Surrogate-model predictions

At the surrogate HSE06 level, the K interstitial in the first coordination shell of S on the O sublattice in monoclinic HfO2 (P21/c) shows a stabilization energy of the pair in S_O(+6) + K_i(+1) → S_O–K_i(+7) of -1.09 eV.